Machine-learning estimates, not calculations

estimated r²SCAN+rVV10 predicts that rocksaline MgMoN$_2$(0001) on top of rhombohedral CaPdF$_6$(01-12) has a work of separation (WoS) of 5.13 J m⁻².

estimated r²SCAN+rVV10 predicts that hexagonal AlB$_2$(0001) on top of rhombohedral CaSnF$_6$(11-20) (remark: this method failed a lab check: work of separation) has a work of separation (WoS) of 1.62 J m⁻².

estimated r²SCAN+rVV10 gives cubic Nb$_3$Sn(111) on top of cubic YH$_2$(111) a work of separation (WoS) of 2.13 J m⁻².

estimated r²SCAN+rVV10 gives hexagonal Pt$_2$B(0001) on top of SiO$_2$(001) [I-42d] (remark: this method failed a lab check: work of separation) a work of separation (WoS) of 1.45 J m⁻².

estimated r²SCAN+rVV10 predicts that rock-salt ErAs(100) on top of hexagonal Hf$_2$S(0001) has a work of separation (WoS) of 2.56 J m⁻².

estimated r²SCAN+rVV10 predicts that trigonal Ti$_6$O(10-10) on top of hexagonal Ta$_3$AlC$_2$(0001) has a work of separation (WoS) of 4.41 J m⁻².

estimated r²SCAN+rVV10 predicts that hexagonal Ti$_3$Se$_4$(11-20) on top of hexagonal AuSn(10-10) has a work of separation (WoS) of 0.55 J m⁻².

estimated r²SCAN+rVV10 predicts that orthorhombic TiGe$_2$(010) on top of tetragonal NbAs(001) has a work of separation (WoS) of 3.6 J m⁻².

estimated r²SCAN+rVV10 gives orthorhombic Te$_2$SO$_7$(110) on top of tetragonal ZnF$_2$(101) a work of separation (WoS) of 0.74 J m⁻².

estimated r²SCAN+rVV10 gives Fd-3m LaRh2(100) on Fm-3m LiF(100) (remark: this method failed a lab check: work of separation) a work of separation (WoS) of 0.54 J m⁻².

estimated r²SCAN+rVV10 predicts that CsCl-type NdZn(100) on top of β-W(111) has a work of separation (WoS) of 3.93 J m⁻².

estimated r²SCAN+rVV10 predicts that hexagonal Na$_3$Sb(0001) on top of cubic CdTe(110) has a work of separation (WoS) of 0.5 J m⁻².